ML estimates for materials that may not exist (not simulated directly):

We ran ML-r2SCAN+U on NiAlF5 in Immm and found that its lead of parallel spins over the best other order is -3 meV per magnetic atom.
We ran ML-r2SCAN+U on SrMnSeO6 in P312, no. 149 (at 300 K) and found that its median lifetime (heat carriers) is 10.1 ps.
We ran ML-PBEsol on SrAg2Si2 in I4/mmm and found that its volume is 19.6 Å³/atom.
We ran ML-r2SCAN+U shifted to the HSE06 gap on KCoGd4O6F3 in P21/c, no. 14 and found that its refractive index at 589 nm is 1.87.
We ran ML-r2SCAN on Sb2O5 in C2, no. 5 and found that its r2SCAN gap without the coupling is 1.46 eV.
We ran ML-r2SCAN+rVV10 and r2SCAN on As2O2(SO4) in P21212 and found that its mean longitudinal polar phonon is 57.7 meV.
When Mg2Se2O7 in Cm, no. 8 is calculated with ML-r2SCAN, the gap slope with pressure is 44 meV/GPa.
We ran ML-r2SCAN+U on Sr6ScCr(GaO3)6 in R-3, no. 148 and found that its highest phonon frequency is 772 cm-1.
We ran ML-r2SCAN on HfTi6InCu2S14 in P4/mmm, no. 123 and found that its zero point energy is 41.1 meV/atom.
We ran ML-r2SCAN+rVV10 on CaBi3O4Br3 in I4mm, no. 107 and found that its estimated least direct gap with spin-orbit coupling is 1.43 eV.
When ordered Ca3Mg0.5Cd0.5MnO6 in R-3c, no. 167 is calculated with ML-r2SCAN, the lead of parallel spins over the best other order is -3 meV per magnetic atom.
When ZnGa4In2 in P21/m, no. 11 is calculated with ML-r2SCAN, the absorption of a small sphere in water (700 to 1350 nm) is 1.27 μm²/μm³.
When Nb(110) on ReB2(11−20) (rhenium diboride structure) is calculated with ML-r2SCAN+rVV10, the spacing is 1.89 Å.
We ran ML-r2SCAN+rVV10 on InGeTe3 in C2/m and found that its estimated least direct gap is 0.70 eV.
We ran ML-r2SCAN+rVV10 shifted to the HSE06 gap on Ca2Lu4Cd7Te6Se4S5 in C222, no. 21 and found that its efficiency of an ideal solar cell 0.5 μm thick by direct absorption is 11.8 %.
When HoLu3 in Fm-3m, no. 225 is calculated with ML-r2SCAN, the hydrostatic bulk modulus is 45 GPa.